# A fitted model's guesses for materials that may not exist

Within ML-HSE06 + spin-orbit coupling, the interface of InP with In0.625Ga0.375As0.125P0.875 (substrate: GaAs(001)) (remark: this method failed a lab check) is found to have a band offset VBM(InP) − VBM(In0.625Ga0.375As0.125P0.875) of 0.03 eV.

Within ML-r²SCAN with HSE06 band edges, Cl on O's site in CuGaO2 (R-3m) (in the growth that favours it most) (remark: further charges may be stable) is found to have a defect formation enthalpy with the Fermi energy at midgap of 3.45 eV.

an ErPt3 contact to InAlAs2(001) was studied in ML-r2SCAN, where its interface energy per unit area equals 0.42 J/m².

Within ML-r2SCAN, Pr(OH)3 (P63/m) is found to have an effective mass of electrons of 0.58 m₀.

Within ML-r²SCAN+rVV10 with HSE06 band edges, the SrO(110) (rock salt type)–Ta(110) interface is found to have a ΦBn of 0.53 eV.

amorphous 55SnO2·30GeO2·15WO3 was studied in ML-r2SCAN (remark: a learned potential made the glass), where its ε(0) equals 11.8.

K2YUTe4 (P2/m) was studied in ML-r²SCAN+rVV10, where its hole mass equals 2.87 m₀.

Within an ML model of the study of a defect (r²SCAN+rVV10, against HSE06's band edges), a substitutional Br impurity at the S site (Br_S) in ReSSe (P-3m1) (remark: further charges may be stable) is found to have a defect formation energy for a midgap Fermi level, minimized over the allowed atomic chemical potentials of 1.73 eV.

P3S6Tl (P-3m1) was studied in ML-r²SCAN+rVV10, where its predicted Eg equals 1.57 eV.

Within ML-HSE06, Cl2FGa (Ama2) is found to have a predicted Eg of 5.36 eV.

Within ML-r2SCAN, the (0001) surface plane of Ga3InO4Sc2 (P-3m1) is found to have a workfunction of 4.01 eV.

Within ML-r2SCAN, a ZrB12 contact to 6H-SiC(0001) is found to have an interface energy per unit area of 1.35 J/m².

Lu2Fe4C (Fd-3m) was studied in ML-r2SCAN, where its predicted Eg equals 0.00 eV.

SrTl(110) deposited on BaSiO3(001) was studied in ML-r²SCAN+rVV10 (remark: this method failed a lab check), where its work of separation W_sep equals 0.69 J/m².

Within ML-r²SCAN+rVV10 with HSE06 band edges, a film of AuSn(0001) on RbDyS2(0001) (remark: this method failed a lab check; 4f levels left out) is found to have a ΦBn of 2.87 eV.

Zr3Si6Mo6W (C2/c) was studied in ML-r2SCAN, where its bulk modulus equals 216 GPa.